ML-r2SCAN+rVV10 with HSE06 band edges predicts that Pnma Pt2Ge3(100) on R-3c Al2O3(0001), fit 3 (remark: this method failed a lab check) has a φBn of 4.84 eV.

ML-r2SCAN+rVV10 with HSE06 band edges predicts that the sulfur self-interstitial (S_i) in NiLa3SiS7 (P1) (under the most favorable growth conditions for the defect) (remark: further charges may be stable) has a defect formation enthalpy with the Fermi energy at midgap of 1.38 eV.

ML-r2SCAN+U+rVV10 gives the (11-20) surface of MnV2F12 (R3m) (from the bulk band edges) an ionisation energy of 8.75 eV.

ML-DFT (r2SCAN) predicts that the (1 0 -1) surface plane of FeK6Si8 (P-1) has a surface energy σ of 0.23 J m⁻².

ML-r2SCAN+rVV10 predicts that melt-quenched amorphous SiO2-CaO-B2O3-TiO2 (32.8 mol% CaO, 15.8 mol% TiO2 and 13 mol% B2O3, balance SiO2) (remark: a learned potential made the glass) has a modulus of elasticity in tension of 65 GPa.

ML-hybrid DFT (HSE06) gives Ba3Mo2Se9 (C2/c) an ion-clamped dielectric constant of 8.2.

ML-DFT (r2SCAN) predicts that amorphous Si52Ta45Hf3 oxide (remark: a learned potential made the glass) has a low-frequency dielectric constant of 8.6.

ML-DFT (r2SCAN) predicts that Na2SrGeSb2P6O24 (C2/c) has a bulk modulus K of 65 GPa.

ML-evGW0 gives OsCa2O4 (Pbca) an estimated E_gap of 1.76 eV.

ML-r2SCAN+rVV10 with HSE06 band edges predicts that the MgS(100)/Bi2S3(100) heterojunction has a VBM of MgS relative to Bi2S3 of 0.26 eV.

ML-DFT (r2SCAN) gives the interface between La3Ti and a-Al2O3 (remark: a learned potential made the glass) a work of separation with slabs frozen at the interface geometry of 3.30 J m⁻².

ML-DFT (r2SCAN) predicts that a-Ni42Zr34Si24 (remark: a learned potential made the glass; the modulus is about 15% above a fully relaxed glass's) has a modulus of elasticity in tension of 132 GPa.